Estimated by a model fitted to DFT

| Compound | Space group | System | Theory | Result |
|---|---|---|---|---|
| bixbyite In2O3 | Ia-3 | Se on O's site next to Ti on In's site | ML-DFT-HSE06 | association energy (energy released on pairing) for (Se_O-Ti_In)••••••• formed from Se_O•••••• + Ti_In• -0.95 eV |
| monoclinic hafnium dioxide | P2₁/c | interstitial potassium next to interstitial manganese | ML-predicted DFT-HSE06 | association energy (energy released on pairing) for neutral defects 1.64 eV |
| wurtzite GaN | P63mc | In on Ga's site next to interstitial C | ML-DFT-HSE06 | association energy (energy released on pairing) for (In_Ga-Cᵢ)• formed from In_Ga× + Cᵢ• 0.02 eV |
| 4H-SiC | P63mc | vanadium (V, which isn't a vacancy) on Si's site next to vanadium (V, which isn't a vacancy) on Si's site | ML-estimated DFT-HSE06 | association energy (energy released on pairing) for (vanadium_Si-vanadium_Si)•• formed from vanadium_Si• + vanadium_Si• -0.3 eV |
| beta-Ga2O3 | C2/m | vacancy of Ga next to interstitial C | ML-predicted DFT-HSE06 | association energy (energy released on pairing) for (V_Ga-Cᵢ)• formed from V_Ga′ + Cᵢ•• 4.18 eV |
| w-aluminium nitride | - | substitutional hafnium on the aluminum site next to interstitial nickel | surrogate DFT-HSE06 | association energy (energy released on pairing) for Fermi level in the middle of the gap 0.37 eV |
| theta-aluminium oxide | - | substitutional phosphorus on the aluminum site next to interstitial fluorine | ML-predicted DFT-HSE06 | association energy (energy released on pairing) for (P_Al-Fᵢ)′ formed from P_Al× + Fᵢ′ 0.6 eV |